* TlSrVO₄ [P2₁2₁2₁]: ML-r2SCAN transverse wave speed c_T 2.24 km/s
* LiNbO3-type SnMnO₃: ML-r2SCAN cohesive energy E_c 4.88 eV atom⁻¹